Surrogate-model predictions

Pm-3m FeRh (100)/P4_2/n Zr3Si (100) interface
functional: surrogate r²SCAN+rVV10
ideal work of separation (W_sep): 3.7 J m⁻²